Surrogate-model predictions

CaSnO<sub>3</sub>(010) (Pnma) deposited on Mg<sub>2</sub>Sn(111) (Fm-3m); estimated r²SCAN+rVV10; work of separation (WoS): 2.2 J/m^2
Si(111) (Fd-3m) deposited on Cu<sub>2</sub>SiSe<sub>3</sub>(010) (Cc); estimated r²SCAN+rVV10; work of separation (WoS): 1.6 J/m^2
PdCoO<sub>2</sub>(01-12) (R-3m) deposited on SrZn<sub>2</sub>As<sub>2</sub>(10-11) (P-3m1); estimated r²SCAN+rVV10 (remark: this method failed a lab check: work of separation); work of separation (WoS): 0.9 J/m^2
Fm-3m ScS(100) on Ibam Ti6Ge5(010); estimated r²SCAN+rVV10; work of separation (WoS): 1.5 J/m^2
W<sub>2</sub>C(101) (Pbcn) deposited on MgTe<sub>2</sub>O<sub>5</sub>(010) (Pbcn); estimated r²SCAN+rVV10 (remark: this method failed a lab check: work of separation); work of separation (WoS): 2.5 J/m^2
Ir(100) (Fm-3m) deposited on DyH<sub>2</sub>(111) (Fm-3m); estimated r²SCAN+rVV10; work of separation (WoS): 3.9 J/m^2
NdZn(110) (Pm-3m) deposited on HfS<sub>3</sub>(001) (P2<sub>1</sub>/m); estimated r²SCAN+rVV10 (remark: this method failed a lab check: work of separation); work of separation (WoS): 2 J/m^2
PtSn(10-10) (P6<sub>3</sub>/mmc) deposited on BaTiO<sub>3</sub>(11-20) (R3m); estimated r²SCAN+rVV10 (remark: this method failed a lab check: work of separation); work of separation (WoS): 1 J/m^2